Machine-learning estimates for real and hypothetical materials:

ML-r2SCAN+rVV10 run on MgSc₂ZnIn₄ (P4/mmm, No. 123) finished: bulk elastic modulus = 70 GPa
ML-r2SCAN meta-GGA run on Y₂Co₅B₄(011) surface (Fmmm, No. 69) finished: surface energy σ = 2.38 J/m2
ML-HSE06 hybrid DFT run on Zn₂₇O₂₆Se (F4̄3m, No. 216) finished: ΔEf = -1.48 eV atom⁻¹
ML-r2SCAN meta-GGA run on Co₃Sc gate on a-Al₂O₃ (remark: a learned potential made the glass) finished: W_sep (unrelaxed) = 2.93 J/m2
ML-r2SCAN meta-GGA run on Y (P6₃/mmc, No. 194), dilute Ru dopant finished: solution energy relative to the elemental solute = 0.24 eV
ML-HSE06 hybrid DFT run on In₆TeO₁₂ (R3̄, No. 148), N at the O position (NO) (remark: further charges may be stable) finished: (0/-1) acceptor level above the valence band = 2.01 eV
ML-r2SCAN+rVV10 run on orthorhombic perovskite-structured LaInO₃ (001) with a NiAl (110) overlayer (remark: this method failed a lab check) finished: ideal work of separation = 1.85 J/m2
ML-r2SCAN meta-GGA run on K2CaNb2O7 (I4/mmm) finished: bulk elastic modulus = 103 GPa
ML-r2SCAN+rVV10 with HSE06 band edges run on ZrSe₂ (0001)/SrCN₂ (112̄0) heterostructure finished: valence band step from SrCN₂ to ZrSe₂ = -0.19 eV
ML-HSE06, on the structure from r2SCAN run on Zn15Hf16GeO48 (R3) finished: optical dielectric constant ε∞ calculated with HSE06 = 4.25
ML-r2SCAN+D4 run on Ag₂Hg₂SiSeS₄ (P2₁, No. 4) finished: predicted bandgap energy = 0.90 eV
ML-HSE06 hybrid DFT run on AgAsO4 (C2/c) finished: electronic dielectric constant = 4.08